Neither calculated nor measured, every value below is a machine-learned model's estimate of what the named method would find. Some random noise has been added.

The table lists the surrogate DFT-HSE06 pairing energy (neutral pair from neutral constituents, energy cost of separating the pair) for a vacancy of Se next to La on Zn's site in zinc-blende ZnSe (F-43m) as 1.28 eV.
Property: pair binding energy (energy released on pairing) for neutral pair from neutral constituents; system: substitutional cobalt on the lanthanum site paired with cobalt at an interstitial site in A-lanthanum oxide; surrogate DFT-HSE06 value: 3.17 eV.
Note that the surrogate DFT-HSE06 binding energy of the complex (positive means attraction) for neutral pair from neutral constituents for Ru in an interstitial position complexed with vanadium in an interstitial position in fluorite CeO2 is 0.40 eV.
The association energy (neutral pair from neutral constituents, energy cost of separating the pair) that surrogate DFT-HSE06 assigns to the Bi_Sb-Se_Sb complex in gallium antimonide is 0.0 eV.
The surrogate DFT-HSE06 functional places the binding energy (positive if they attract) (between neutral defects) for Br on O's site next to interstitial Fe in alpha-SnO (P4/nmm) at 0.3 eV.
Turning to interstitial Zn paired with substitutional Bi on the O site in C-type scandium sesquioxide, the surrogate DFT-HSE06 pair binding energy for neutral pair from neutral constituents (energy released on pairing) amounts to 2.3 eV.
According to surrogate DFT-HSE06, the pairing energy for neutral defects (energy cost of separating the pair) for a vacancy on the Ga sublattice paired with a Cu-for-Ga substitution in zinc-blende gallium antimonide (No. 216) equals about 0.48 eV.
In surrogate DFT-HSE06, the pairing energy (isolated defects minus complex) for neutral defects associated with the C_i–Fe_i center in 2H-tungsten diselenide is 0.7 eV.
Within surrogate DFT-HSE06, the binding energy of the complex (> 0 is attractive) for neutral defects for a Co dopant on a Sc site next to a Si dopant on a Sc site in C-type Sc₂O₃ comes to 0.7 eV.
If surrogate DFT-HSE06 is used for a complex of a Bi-for-N substitution and an Ag-for-B substitution (Bi_N–Ag_B) in h-BN (P6_3/mmc, hexagonal), the resulting pairing energy (neutral defects, positive = bound) is 4.94 eV.
